Wherever a method is named below, the value is a machine-learned estimate of what it would give, not a calculation or measurement. Some random noise has been added.

The table lists the ML-predicted HSE06 interstitial-to-cluster binding energy for an extra B atom between lattice sites attached to the vacancy-dopant cluster GaV in germanium (remark: all defects neutral) as 5.0 eV.
Next is Ge (Fd-3m) containing N at a site normally held by Ge and an extra Cu atom between lattice sites as nearest neighbours, where ML-predicted HSE06 puts the association energy (energy released on pairing, with all species neutral) at 1.66 eV.
With the ML-predicted HSE06 functional, the binding energy (drop in energy from two distant neutral defects to one neutral pair) for Mo at a site normally held by Si in the first coordination shell of the Cl_Si substitutional defect in Si (Fd-3m) works out to about 1.8 eV.
What does ML-predicted HSE06 give for the defect-pair binding energy (all species neutral, positive for attraction) of substitutional Cd in the first coordination shell of substitutional Mg in Si (Fd-3m)? about 1.22 eV.
If ML-predicted HSE06 is used for vanadium substituting for Si and substitutional Ni side by side in silicon, the resulting binding energy (separated minus paired, all defects neutral) is 2.1 eV.
For a system consisting of the Ag_i defect added to the dopant-decorated vacancy SV in Ge (remark: all defects neutral), the ML-predicted HSE06 stepwise interstitial binding energy is 3.66 eV.
For reference, the ML-predicted HSE06 stepwise interstitial binding energy for a single C3V defect in germanium with the Mo_i defect attached (remark: all defects neutral) is 4.65 eV.
In ML-predicted HSE06, the complex binding energy (sum of the two neutral formation energies minus that of the neutral pair) associated with N occupying one Si site paired with In occupying one Si site at nearest-neighbour distance in silicon is 1.80 eV.
Next is substitutional Be on the Si site immediately neighbouring Co at an interstitial site in SiGe (F-43m), where ML-predicted HSE06 puts the binding energy (drop in energy from two distant neutral defects to one neutral pair) at 1.5 eV.
The table lists the ML-predicted HSE06 pair binding strength (energy by which the neutral pair lies below its separate neutral constituents) for Zn on the Si sublattice directly beside the Si monovacancy in SiGe as 1.28 eV.
Question: For an extra Nb atom between lattice sites in the first coordination shell of a single Sc interstitial in SiGe, ordered as zinc blende (the real alloy is random), what is the association energy (energy released on pairing, with all species neutral) in ML-predicted HSE06? Answer: about 1.44 eV.
Checked the ML-predicted HSE06 neutral complex binding energy for the nearest-neighbour pair of N occupying one Si site and a single Li atom replacing Si in SiGe (F-43m) and got 1.16 eV.
For a complex of one vacancy and one B on adjoining lattice sites in Ge (Fd-3m) after capturing a single S interstitial, the ML-predicted HSE06 interstitial detachment energy (cost of moving the added interstitial far from the cluster, all species neutral) is 3.8 eV.
